| Formula | Symmetry | Theory | Maximum shear piezoelectric charge constant [pC/N] |
|---|---|---|---|
| K₆GaSi₃HF₂₂ | Pm | ML-DFT (r2SCAN) | 7 |
| Y₃RuO₇ | C222₁ | ML-r2SCAN and HSE06 | 2.1 |
| ZnGa₄As₄S | R3m | ML-DFT (r2SCAN) | 3.0 |
| KNiISe6 | P312 | ML-DFT (r2SCAN) | 16 |
| Na6Zn3Si3Se8O4 | Cm | ML-DFT (r2SCAN) | 13 |
| Hg₃ZrTi₂O₉ | Pmm2 | ML-DFT (r2SCAN) | 79 |
| ZnInGaTe2S2 | C2 | ML-r2SCAN+rVV10 and r2SCAN | 8 |
| GeP2S6 | R3 | ML-r2SCAN+rVV10 and r2SCAN | 10 |
| stannous metaphosphate | R3 | ML-r2SCAN+rVV10 and r2SCAN | 34 |
| K₂Ga₂GeS₆ | Fdd2 | ML-DFT (r2SCAN) | 23 |
| K₁₂Sb₃AsO₁₆ | R3c | ML-DFT (r2SCAN) | 12 |
| KSnP | P63mc | ML-r2SCAN+rVV10 and r2SCAN | 6 |
| CsHf₃O(PO₄)(P₂O₇)₂ | Cm | ML-DFT (r2SCAN) | 5 |
| Li2CdSnTe4 | I-42m | ML-r2SCAN+rVV10 and r2SCAN | 6 |
| LiGaSi | F-43m | ML-DFT (r2SCAN) | 3.2 |
| Ga₆Ge₄Te₃Se₁₀ | P-4m2 | ML-r2SCAN+rVV10 and r2SCAN | 5 |